Approximate values: calculated results with some random noise added.

The entry for Ti on Al's site next to interstitial H in wurtzite AlN (P63mc) records the approximate PBE0 binding energy for (Ti(Al)-H(i))′′ formed from Ti(Al)′ + H(i)′ (positive if bound) as about 0.2 eV.
Going by approximate DFT-HSE06, the binding energy for Fermi level in the middle of the gap (positive if bound) for the As(Si)–P(Si) complex in zinc-blende Si0.5Ge0.5 (ordered alloy) (remark: As_Si–P_Si can rearrange into a lower defect; P_Si(+1) can rearrange into a lower defect) should be about -0.22 eV.
As for the C(Si)–O(i) complex in diamond cubic silicon, the binding energy for Fermi level at the conduction band minimum (positive if bound) with approximate DFT-HSE06 comes out at about 0.48 eV.
Based on approximate PBE0, the binding energy for (F(O)-Sc(Hf))′′ formed from F(O)′ + Sc(Hf)′ (positive if bound) for F on O's site next to Sc on Hf's site in HfO2 (Pca21) is estimated at about 0.49 eV.
For the binding energy for (C(O)-F(O))′ formed from C(O)′′ + F(O)^{•} (positive if bound) for the C(O)–F(O) complex in ordered Hf0.5Zr0.5O2 (Pc, #7, ordered alloy), the approximate DFT-HSE06 value is about -0.06 eV.
Going by approximate DFT-HSE06, the binding energy for Fermi level at the valence band maximum (positive if bound) for the Al(Si)–Ni(i) complex in c-silicon should be about 0.6 eV.
The table lists the approximate DFT-HSE06 binding energy for (B(Be)-Li(Be))^{×} formed from B(Be)^{•} + Li(Be)′ (positive if bound) for the B(Be)–Li(Be) complex in alpha-beryllium oxide as about 0.71 eV.
For the Sb(Ge)–H(i) complex in diamond-cubic germanium, we find the approximate DFT-HSE06 binding energy for Fermi level in the middle of the gap (positive if bound) to be about 1.0 eV.
Within the approximate DFT-HSE06 approximation, the binding energy for (As(Ge)-V(O))′ formed from As(Ge)′ + V(O)^{×} (positive if bound) for the As(Ge)–V(O) complex in rutile germanium dioxide (P42/mnm, #136) takes the value about 1.2 eV.
Our approximate DFT-HSE06 estimate of the binding energy for (C(O)-Cu(i))^{•} formed from C(O)^{×} + Cu(i)^{•} (positive if bound) for the C(O)–Cu(i) complex in alpha-quartz silica (P3221, #154) is about 1.07 eV.
The approximate PBE0 binding energy for (Be(Al)-Y(Al))^{•} formed from Be(Al)^{×} + Y(Al)^{•} (positive if bound) for the Be(Al)–Y(Al) complex in wurtzite aluminum nitride (remark: the host may rearrange around Be_Al–Y_Al(+1)) is about 0.0 eV.
We consider the Al(Zr)–Ge(Zr) complex in baddeleyite (zirconia) (remark: the host may rearrange around Al_Zr–Ge_Zr(+2); the host may rearrange around Al_Zr(+1)), for which the approximate DFT-HSE06 binding energy for (Al(Zr)-Ge(Zr))^{••} formed from Al(Zr)^{•} + Ge(Zr)^{•} (positive if bound) is 0.5 eV.
Approximate DFT-HSE06 binding energy for Fermi level at the host's own trapped hole's level (positive if bound) for the V(Hf)–H(i) complex in m-hafnium oxide (remark: the host may rearrange around v_Hf–H_i(+1); v_Hf(+1) can rearrange into a lower defect; the host may rearrange around v_Hf(+1); a lower state of v_Hf(+1) may be missing): about 0.17 eV.
For Be on Ga's site next to Zn on Ga's site in wurtzite GaN (P63mc), the approximate DFT-r2SCAN binding energy for (Be(Ga)-Zn(Ga))′ formed from Be(Ga)^{×} + Zn(Ga)′ (positive if bound) is 0.33 eV.
Approximate DFT-HSE06 | Hf on In's site next to Ti on In's site in bixbyite In2O3 (Ia-3) | binding energy for Fermi level in the middle of the gap (positive if bound) | about -0.28 eV
This section concerns the P(C)–P(C) complex in carbon (C) (Fd-3m, #227), whose binding energy for Fermi level at the valence band maximum (positive if bound) in approximate DFT-HSE06 is -2.6 eV.
